# Estimates from a network trained on simulations for materials that may not exist

Mn$_{3}$Al$_{2}$Si$_{3}$O$_{12}$ (space group No. 122) by ML-r2SCAN+U and HSE06 → static k value 11.2
Rb2SnTe4 (space group C2/m), (110) surface by ML-r2SCAN+rVV10 → surface formation energy 0.22 J/m^2
NbGa$_{2}$CuSbPd$_{3}$ (space group No. 194) by ML-r²SCAN → predicted band gap 0.00 eV
CsMnRhCl$_{6}$ (space group No. 160) by ML-r2SCAN+U → hole effective mass m$_{p}$* 10.3 m₀
CaGa2SiO6 (space group Cc) by ML-r²SCAN → static k value 10.0
KTmSe4 (space group P4/nbm), (112) surface by ML-r2SCAN+rVV10 (remark: 4f levels left out) → E$_{vac}$ − E$_{VBM}$ 4.34 eV
CaZnP$_{14}$ (space group No. 121), thulium substitutional on zinc by ML-r2SCAN+rVV10 with HSE06 band edges (remark: further charges may be stable; 4f levels left out) → transition level ε(0/+1) measured from the VBM 1.66 eV
GaAlO$_{3}$ (space group No. 12), nitrogen substitutional on oxygen by ML-r2SCAN with HSE06 band edges (remark: further charges may be stable) → transition level ε(-1/0) measured from the VBM 3.08 eV
AgBrOF (space group P42bc) by ML-r²SCAN → predicted band gap 0.00 eV
BaPt$_{2}$AlGe (space group No. 119) by ML-r²SCAN → shear modulus G 21.1 GPa
RbCuPdSe$_{5}$ (space group No. 11) by ML-r²SCAN → effective mass of electrons 0.92 m₀
tetragonal Nb$_{5}$Si$_{3}$(110) on top of tetragonal SnF$_{4}$(001) by ML-r2SCAN+rVV10 with HSE06 band edges (remark: this method failed a lab check) → electron injection barrier -0.03 eV
Sr$_{2}$CaHgMo$_{4}$O$_{16}$ (space group No. 81) by ML-r²SCAN → high-frequency dielectric constant ε$_{∞}$ 4.00
glassy Sn$_{0.94}$Y$_{0.06}$O$_{1.97}$ by ML-r2SCAN with HSE06's shift (remark: a learned potential made the glass; this method failed a lab check) → predicted Tauc band gap 2.30 eV
ZrW$_{2}$O$_{8}$ (space group No. 15) by ML-r²SCAN → high-frequency dielectric constant ε$_{∞}$ 4.35
HgZnTe$_{2}$ (space group No. 115), (001) surface, from the bulk band edges by ML-r2SCAN+rVV10 → E$_{vac}$ − E$_{VBM}$ 4.92 eV
La$_{3}$SiC (space group No. 221), (100) surface by ML-r2SCAN+rVV10 → surface formation energy 0.81 J/m^2
MgIn$_{10}$Se$_{16}$ (space group No. 115), (001) surface by ML-r2SCAN+rVV10 → surface formation energy 0.39 J/m^2
fcc Pd(100)/monoclinic Cu$_{2}$SiS$_{3}$(010) stack by ML-r2SCAN+rVV10 (remark: this method failed a lab check) → ideal work of separation 2.30 J/m^2
interface between TiGa and amorphous ZrO$_{2}$ by ML-r²SCAN (remark: a learned potential made the glass) → work of separation with slabs frozen at the interface geometry 2.56 J/m^2
glassy Ti$_{0.53}$Ca$_{0.47}$O$_{1.53}$ by ML-r2SCAN+rVV10 (remark: a learned potential made the glass) → elastic modulus 92 GPa
SmMg3SnClO7 (space group Pnma) by ML-r²SCAN → hole effective mass m$_{p}$* 3.9 m₀
cubic GaAs(111)B/cubic Si(111) interface by ML-r2SCAN+rVV10 with HSE06 band edges → valence band discontinuity ΔE$_{v}$ (positive if higher in the film) 0.14 eV
KUS$_{2}$ (space group No. 166) by ML-r²SCAN → predicted band gap 0.00 eV